Crystal, Method, Remark, Hole barrier from the first layer into the second [eV]
InAlN (In content 31.25%)/InAlN (In content 37.5%) heterojunction on GaN(10−10), ML-HSE06 + spin-orbit coupling, this method failed a lab check, -0.10
LaAl0.5Sc0.5O3/K0.5Na0.5SbO3 on PbTiO3(001), an ML model of a dielectric-dependent hybrid + spin-orbit coupling, this method failed a lab check, 0.52